Si24.4Ga7.5Zn3.9O64.1 glass; ML-r2SCAN+rVV10 (remark: a learned potential made the glass); density 2.88 g/cc